README: all listed values are machine-learned estimates of what the stated method would give and should not be cited as calculations or measurements. Some random noise has been added.

The interface segregation energy (referenced to the dopant inside the semiconductor, negative if the best interface site attracts it) for Hf₃Si₂ on Ge(111) with tin at a site normally held by Ge at the interface (remark: an idealized interface), according to ML-estimated DFT-r2SCAN, is -0.5 eV.
ML-estimated DFT-HSE06 | C on Ge's site next to Mg on Ge's site in diamond-cubic Ge (Fd-3m) | pair binding energy (> 0 is attractive) for neutral pair from neutral constituents | 1.57 eV
For the Sb(0001)/RuB₂(110) stack with carbon at 5.3 atoms per nm² between the layers (remark: not checked against measurements), the interfacial work of separation (both surfaces relaxed, impurity retained by the one that binds it more strongly) at the ML-estimated DFT-r2SCAN level of theory is 1.0 J m⁻².
As for an extra oxygen atom between lattice sites at the Si(111) face beneath a layer of VGe₂ (remark: an idealized interface), the best-site segregation energy (interface minus semiconductor interior) with ML-estimated DFT-r2SCAN comes out at -0.3 eV.
Going by ML-estimated DFT-r2SCAN, the segregation energy (energy change on moving the dopant from inside the semiconductor to its most stable interface site) for bismuth substituting for Si placed at the Mo₃Ge-on-Si(111) interface (remark: an idealized interface) should be -0.79 eV.
For the interface between In(101) and C-terminated W₂C(110) containing fluorine at an areal density of 8.8 nm^-2 (remark: this method has passed no lab check, and failed one on pairs that react), ML-estimated r2SCAN+rVV10 gives the relaxed separation energy per unit area as 1.24 J m⁻².
Density functional theory with ML-estimated DFT-HSE06 puts the Eb (energy cost of separating the pair) for neutral defects for a defect pair of a vacant silicon site and interstitial nitrogen in zinc blende SiGe (F4̄3m, an ordered alloy) at about 2.17 eV.
We consider Te_{P}–Feᵢ in InP, for which the ML-estimated DFT-HSE06 binding energy of the complex (energy cost of separating the pair) for neutral defects is 0.0 eV.
At the ML-estimated DFT-HSE06 level, the binding energy (positive if they attract) (between neutral defects) for the complex formed by Ni substituting for Sr and Li substituting for Ti (Ni(Sr)–Li(Ti)) in antiferrodistortive STO is 2.5 eV.
[ML-estimated DFT-r2SCAN] The best-site segregation energy (interface minus semiconductor interior) for the Co_i defect at the interface of SiGe(100) with an overlayer of a-Ca₀.₈Ge₀.₂O₁.₂ (remark: an idealized interface; a learned potential made the glass) is -0.25 eV.
If you need the work of separation (relaxed separated slabs minus the joined interface, per unit area, with the impurity on its preferred side) for Al(001) deposited over 8.7 atoms of oxygen per square nanometre on β-gallia-type Ga₂O₃(010) (remark: this method failed a lab check: a work of adhesion's change between two substrates), ML-estimated r2SCAN+rVV10 gives 3.4 J m⁻².
Using ML-estimated DFT-HSE06, we find that the association energy (neutral defects, positive means attraction) for an interstitial nitrogen atom neighboring a nitrogen dopant on a phosphorus site in zincblende GaP (F-43m, #216) is 0.9 eV.
For a Si(O)-Na(Hf) pair in monoclinic hafnium oxide, the Eb (positive means attraction) for neutral pair from neutral constituents at the ML-estimated DFT-HSE06 level of theory is 5.5 eV.
Turning to the phosphorus-on-Si substitution placed at the Ru₂Si-on-SiGe(100) interface (remark: an idealized interface), the ML-estimated DFT-r2SCAN interface segregation energy (referenced to the dopant inside the semiconductor, negative if the best interface site attracts it) amounts to -1.1 eV.
Next is the Ag(001)/corundum-type Al₂O₃(0001) junction incorporating 5.1e14 hydrogen atoms per square centimetre (remark: not checked against measurements), where ML-estimated DFT-r2SCAN puts the relaxed adhesion energy (work per area to split the interface, minimized over which surface keeps the impurity) at 0.29 J m⁻².
We report the ML-estimated r2SCAN+rVV10 interfacial work of separation for Tl(0001) on TaN-terminated Ta₂N(112̄1) with 0.80 ML of silicon where the two meet (remark: this method has passed no lab check, and failed one on pairs that react) as about 0.8 J m⁻².
